# A fitted model's guesses for known or invented materials

Calculations on a neutral vacancy on the magnesium sublattice in LaMg9Rh3 (C2/m) (magnesium chemical potential at its upper limit) with ML-r2SCAN yield a formation energy of 1.3 eV.
With ML-r2SCAN with HSE06 band edges, we obtain for FeGe on AlGaAs2(110) (remark: this method failed a lab check) an electron barrier of 0.8 eV.
Calculations on BaY2SbO15 (Cm) with ML-HSE06 yield a predicted band gap of 1.7 eV.
Calculations on MnGa4Ir (I-4) with ML-r2SCAN+rVV10 yield a formation energy of -0.3 eV per atom.
With ML-r2SCAN, we obtain for La7Al (P21/m) a plasma frequency of 2.2 eV.
With ML-r2SCANh, we obtain for MgTaNbO6 (P-3) a static dielectric constant of 22.
With ML-r2SCAN, we obtain for K4MgMnZn2F12 (P1) a formation energy of -3.0 eV per atom.
With ML-r2SCAN+rVV10, we obtain for amorphous Sn79Al12Ge9 oxide (remark: a learned potential made the glass) a formation energy of -1.9 eV/atom.
With ML-r2SCAN, we obtain for amorphous Pt60La40 oxide (remark: a learned potential made the glass) a static dielectric constant of 17.
Calculations on the (111) surface of Co3RuW14N6 (P-43m) with ML-RPBE yield an adsorption energy of C by RPBE of 1.1 eV.
Calculations on cubic ZrO2(111) contacted by bcc Mo(111) with ML-r2SCAN+rVV10 with HSE06 band edges (remark: this method failed a lab check) yield an electron barrier of 1.2 eV.
With ML-r2SCAN+rVV10, we obtain for C8H15N3O3S (P-1) a predicted band gap of 3.4 eV.
Calculations on Ge23As18Ga15Te44 glass with ML-HSE06 (remark: a learned potential made the glass) yield a predicted gap without tail states of 1.4 eV.
Calculations on Os(0001) on SiC(11−20) (4H structure) with ML-r2SCAN+rVV10 with HSE06 band edges yield an electron barrier of 1.7 eV.
With an ML model of a dielectric-dependent hybrid+SOC, we obtain for the interface of β-Ga0.75Al1.25O3 with β-Al1.5In0.25Ga0.25O3 on β-Al0.25Ga1.75O3(−201) (remark: this method failed a lab check) an electron barrier from the first layer into the second of 0.0 eV.
Calculations on K2LiGa3F12 (P212121) with ML-HSE06 yield an electronic permittivity of 2.0.